formula  symmetry  functional  remark  result
hexagonal TmRh6Si4  No. 187  ML-r²SCAN  4f levels left out  estimated band gap Eg 0.00 eV
triclinic C11H7Cl3N2O  No. 2  ML-r²SCAN+rVV10  -  effective hole mass 6.8 m_0
orthorhombic NaH2AsO4  No. 43  ML-r²SCAN  -  average electron effective mass 0.52 m_0
melt-quenched amorphous aluminum phosphorus magnesium oxide (Al0.8P0.12Mg0.08O1.58)  -  ML-r²SCAN  a learned potential made the glass  static relative permittivity 7.7
CoNb2Se6  C2/m  ML-r²SCAN+rVV10  -  estimated band gap Eg 0.00 eV
cubic KCl (100) on an orthorhombic ScAlN2 (010) [wurtzite (10-10)] substrate  -  ML-r²SCAN+rVV10 with HSE06 band edges  -  VBO (KCl − ScAlN2) -3.61 eV
AsSiTe  P-3m1  ML-r²SCAN  -  compression modulus 25.5 GPa
monoclinic Cu2SiS3 (010) on a tetragonal SnO2 (110) substrate  -  ML-r²SCAN+rVV10 with HSE06 band edges  -  VBO (Cu2SiS3 − SnO2) 2.65 eV